ML-r²SCAN shifted to the HSE06 gap gives Ce2LiN3 (No. 71) a direct optical absorption onset E_onset at 10 μm⁻¹ of 2.50 eV.
ML-r²SCAN+U shifted to the HSE06 gap predicts that V2O9Sb2 (No. 62) has a direct optical absorption onset E_onset at 10 μm⁻¹ of 3.84 eV.
ML-r²SCAN+rVV10 shifted to the HSE06 gap gives CsNa2Sb (Pmmn) a direct optical absorption onset E_onset at 10 μm⁻¹ of 2.15 eV.
ML-r²SCAN shifted to the HSE06 gap gives MgGeAsP (No. 24) a direct optical absorption onset E_onset at 10 μm⁻¹ of 2.67 eV.
ML-r²SCAN+rVV10 shifted to the HSE06 gap predicts that AgTl2IBr6 (No. 12) has a direct optical absorption onset E_onset at 10 μm⁻¹ of 1.33 eV.
ML-r²SCAN+rVV10 shifted to the HSE06 gap gives SnOHBr (No. 55) a direct optical absorption onset E_onset at 10 μm⁻¹ of 3.83 eV.
ML-r²SCAN+rVV10 shifted to the HSE06 gap gives Th2TlRb3Te6 (No. 12) a direct optical absorption onset E_onset at 10 μm⁻¹ of 2.66 eV.
ML-r²SCAN shifted to the HSE06 gap predicts that SbAlB2O6 (No. 5) has a direct optical absorption onset E_onset at 10 μm⁻¹ of 6.03 eV.
ML-r²SCAN shifted to the HSE06 gap predicts that HfCaSi2O7 (No. 5) has a direct optical absorption onset E_onset at 10 μm⁻¹ of 7.65 eV.
ML-r²SCAN+rVV10 shifted to the HSE06 gap gives LaCoO2I (No. 163) a direct optical absorption onset E_onset at 10 μm⁻¹ of 4.29 eV.
ML-r²SCAN shifted to the HSE06 gap predicts that HoY2NaF10 (No. 12) has a direct optical absorption onset E_onset at 10 μm⁻¹ of 10.20 eV.
ML-r²SCAN shifted to the HSE06 gap gives Mg8SiGeN8 (P-1) a direct optical absorption onset E_onset at 10 μm⁻¹ of 4.35 eV.
ML-r²SCAN+rVV10 shifted to the HSE06 gap predicts that H26PtC16I2Br4O4 (No. 5) has a direct optical absorption onset E_onset at 10 μm⁻¹ of 3.57 eV.
ML-r²SCAN+rVV10 shifted to the HSE06 gap predicts that KNaSnBr6 (P312) has a direct optical absorption onset E_onset at 10 μm⁻¹ of 3.73 eV.
ML-r²SCAN+U+rVV10 shifted to the HSE06 gap predicts that PbCrY3Ca3Cs4Cl24 (No. 8) has a direct optical absorption onset E_onset at 10 μm⁻¹ of 5.32 eV.
ML-r²SCAN+rVV10 shifted to the HSE06 gap gives Cd2TeS (No. 156) a direct optical absorption onset E_onset at 10 μm⁻¹ of 3.00 eV.
ML-r²SCAN+rVV10 shifted to the HSE06 gap predicts that AlBi2Te2BrF4 (No. 2) has a direct optical absorption onset E_onset at 10 μm⁻¹ of 2.34 eV.
ML-r²SCAN shifted to the HSE06 gap predicts that Mg3PuNa19CsF30 (No. 4) has a direct optical absorption onset E_onset at 10 μm⁻¹ of 7.74 eV.
ML-r²SCAN+U shifted to the HSE06 gap predicts that Mo3Ba6O14 (No. 143) has a direct optical absorption onset E_onset at 10 μm⁻¹ of 3.37 eV.
ML-r²SCAN+rVV10 shifted to the HSE06 gap predicts that ThCs2Se3 (No. 63) has a direct optical absorption onset E_onset at 10 μm⁻¹ of 3.60 eV.
ML-r²SCAN shifted to the HSE06 gap predicts that Sr3Cu2O4 (C2/c) has a direct optical absorption onset E_onset at 10 μm⁻¹ of 4.03 eV.
ML-r²SCAN shifted to the HSE06 gap + SOC predicts that FrLiCaPo2 (I-4m2) has a direct optical absorption onset E_onset at 10 μm⁻¹ of 2.81 eV.
ML-r²SCAN+U shifted to the HSE06 gap gives MnCs3F7 (No. 127) a direct optical absorption onset E_onset at 10 μm⁻¹ of 6.05 eV.
ML-r²SCAN+rVV10 shifted to the HSE06 gap predicts that C6H5IN2O2 (No. 2) has a direct optical absorption onset E_onset at 10 μm⁻¹ of 2.96 eV.